Properties predicted by machine learning for known or invented materials (not first-principles results):

ML-r²SCAN+rVV10 gives the Hg–Mg antisite pair in rhombohedral mercury magnesium telluride Hg4MgTe5 (R3m, rhombohedral) (charge: 0) a formation energy of a close antisite pair of -0.08 eV.
ML-r²SCAN+U gives the Ga–Nb antisite pair in monoclinic gallium niobate (GaNbO4) (C2/m, monoclinic) (charge: 0) a formation energy of a close antisite pair of 1.47 eV.
ML-r²SCAN predicts that the Cu–Ti antisite pair in rhombohedral copper titanium sulfide CuTiS2 (R3m, rhombohedral) (charge: 0) has a formation energy of a close antisite pair of 1.56 eV.
ML-r²SCAN gives the In–Y antisite pair in triclinic Y-In compound Y8In3 (P-1, triclinic) (charge: 0) a formation energy of a close antisite pair of 1.39 eV.